Approximate values from a learned model for materials that may not exist.

Compound  Space group  System  Method  Remark  IP [eV]
CrPS$_3$ (001)  No. 11  from the bulk band edges  ML-HSE06  -  6.01
LaGaOSe2  Pca21  (110) surface, from the bulk band edges  ML-HSE06  -  5.87
Cu₂MgSiTe₂Se₂  C2, monoclinic  (001) face, from the bulk band edges  ML-HSE06  -  5.44
Cu2CoSeO6  C2/c  (20-1) surface, from the bulk band edges  ML-r2SCAN+U  -  6.35
CuGaC$_4$N$_4$ (110)  No. 215  from the bulk band edges  ML-r2SCAN  -  7.10
CaPbMgI$_6$ (0001)  No. 149  from the bulk band edges  ML-HSE06  -  6.80
K$_2$MnSnTe$_4$ (110)  No. 70  from the bulk band edges  ML-r2SCAN+rVV10  -  4.57
Ba$_4$InTaO$_8$ (111)  No. 65  from the bulk band edges  ML-HSE06  -  4.53
spinel zinc aluminum selenide (111)  -  from the bulk band edges  ML-r2SCAN  -  6.40
KNaWS4  P21/m  (20-1) surface, from the bulk band edges  ML-r2SCAN  -  5.39
Zn$_3$MoO$_6$ (111)  No. 205  from the bulk band edges  ML-r2SCAN  -  7.25
PbBe$_2$BPO$_7$ (111)  No. 7  from the bulk band edges  ML-r2SCAN  -  7.28
Ba$_3$SiO (100)  No. 62  from the bulk band edges  ML-HSE06  -  1.76
SrSe  Cmcm  (111) surface, from the bulk band edges  ML-HSE06  -  4.87
Ba2Ge3O8  C2/m  (31-1) surface, from the bulk band edges  ML-r2SCAN  -  6.03
ordered SnI$_{0.5}$Cl$_{1.5}$ (100)  No. 63  from the bulk band edges  ML-r2SCAN  -  6.21
indium fluoride (101)  No. 62  from the bulk band edges  ML-HSE06  -  11.90
LiTlSiF6  P312  (11-22) surface, from the bulk band edges  ML-HSE06  -  8.39
MgAl$_2$SiN$_4$ (1$\bar{1}$0)  No. 1  from the bulk band edges  ML-HSE06  -  6.31
LiInGaGeAs  R3m  (11-20) surface, from the bulk band edges  ML-r2SCAN+rVV10  -  4.22
ordered Cd$_{0.75}$Zn$_{0.25}$Se (101)  No. 121  from the bulk band edges  ML-r2SCAN  -  6.06
YAs3O9  Cc  (010) surface, from the bulk band edges  ML-HSE06  -  10.21
BaSrSiS$_4$ (001)  No. 11  from the bulk band edges  ML-r2SCAN+rVV10  -  4.05
Ca3Ho4O9  R32  (0001) surface, from the bulk band edges  ML-HSE06  4f levels left out  3.51
Zn3In4Ga2O12  C2/c  (11-1) surface, from the bulk band edges  ML-HSE06  -  7.30
Ca$_2$SiSe$_4$ (010)  No. 40  from the bulk band edges  ML-r2SCAN  -  5.10
Ag₁₀P₂SeSO₈  P2₁/m, monoclinic  (111) face, from the bulk band edges  ML-r2SCAN  -  5.56
magnesium chromate (010)  No. 63  from the bulk band edges  ML-r2SCAN+U  -  9.19
Rb$_4$Re$_2$O$_9$ (1$\bar{1}$0)  No. 1  from the bulk band edges  ML-r2SCAN  -  5.22
AgBS$_2$ (11$\bar{1}$)  No. 15  from the bulk band edges  ML-HSE06  -  6.07
MgSi$_3$S$_2$ (0001)  No. 166  from the bulk band edges  ML-r2SCAN+rVV10  -  4.67
As2Se2S  C2/m  (201) surface, from the bulk band edges  ML-HSE06  -  5.48